Surrogate-model predictions

Within surrogate r2SCAN+rVV10, Cu3Au(100)/YF3(010) (remark: this method failed a lab check: work of separation) is found to have a work of separation of 0.4 J/m².
Cr5B3(001)/LiTa3O8(110) was studied in surrogate r2SCAN+rVV10 (remark: this method failed a lab check: work of separation), where its work of separation equals 2.4 J/m².
Within surrogate r2SCAN+rVV10, Nb5Si3(100)/KAlF4(001) (remark: this method failed a lab check: work of separation) is found to have a work of separation of 0.5 J/m².
Within surrogate r2SCAN+rVV10, a Zr(0001) coating on ζ-Fe2N-structured Mo2C(111) (remark: this method has passed no lab check, and failed one on pairs that react) is found to have a work of separation of 4.3 J/m².
Within surrogate r2SCAN+rVV10, HfB12(111)/LaMg3(111) is found to have a work of separation of 4.2 J/m².
Ti5Si4(001)/BP(100) was studied in surrogate r2SCAN+rVV10 (remark: this method failed a lab check: work of separation), where its work of separation equals 4.2 J/m².
AuZn(110)/Ta(100) was studied in surrogate r2SCAN+rVV10, where its work of separation equals 3.6 J/m².
PrMg(111)/AlF3(0001) was studied in surrogate r2SCAN+rVV10 (remark: this method failed a lab check: work of separation), where its work of separation equals 1.6 J/m².